crystal	symmetry	case	functional	remark	result
rhombohedral Bi4 Sb2 Zn3	R-3m	-	ML-HSE06 hybrid DFT	-	predicted energy gap 0.00 eV
C12H17ClN2OS	P1	-	ML-r2SCAN+rVV10	-	predicted energy gap 3.51 eV
monoclinic Cr2 K1 O8 Y1	C2/c	-	ML-r2SCAN meta-GGA	-	m_e* 3.4 m_e
monoclinic Co2 Ga1 Zr8	C2/m	(101) face	ML-r2SCAN meta-GGA	-	work function Φ 3.64 eV
triclinic Be1 F6 Sn2	P-1	-	ML-HSE06 hybrid DFT	-	predicted energy gap 4.98 eV
cubic F2 Hg3 Te2	I2_13	-	ML-r2SCAN+rVV10	-	hole mass 1.68 m_e
orthorhombic In2 Se4 Si1	I222	-	ML-HSE06 hybrid DFT	-	predicted energy gap 1.67 eV
Sr4Ir3Se10	P21/c	neutral Sr vacancy, Sr-rich	ML-r2SCAN meta-GGA	-	E_form 5.44 eV
triclinic O6 Ru1 W1	P-1	neutral O vacancy (VO), O-rich	ML-r2SCAN meta-GGA	-	E_form 1.30 eV
CuAlSe2(110) (I-42d)/NdSe(100) (Fm-3m) stack	-	-	ML-r2SCAN+rVV10	this method failed a lab check	ideal work of separation (W_sep) 1.02 J m⁻²
cubic metallic silver	Fm-3m	nickel dissolved at low concentration	ML-r2SCAN meta-GGA	-	enthalpy of solution from the pure element 0.94 eV
tetragonal F6 Sr1 W2	P4/mnc	-	ML-r2SCAN meta-GGA	-	formation energy -2.78 eV atom⁻¹
orthorhombic Ag5 Ba11 La1 Rh2	Cmcm	-	ML-r2SCAN meta-GGA	-	compression modulus 17.0 GPa
AlAsTe glass (atomic ratio Al:As:Te = 14:16:70)	-	-	ML-r2SCAN+D3	a learned potential made the glass	ΔE_f -0.04 eV atom⁻¹
monoclinic Li1 O4 Sn1 Tl1	C2/m	-	ML-HSE06 hybrid DFT	-	predicted energy gap 2.53 eV
β-In0.25Al0.75GaO3/β-Al0.25In0.5Ga1.25O3 on β-Ga2O3(010)	-	-	an ML model of a dielectric-dependent hybrid+SOC	this method failed a lab check	valence band discontinuity ΔE_v (positive if higher in β-Al0.75In0.25GaO3) -0.13 eV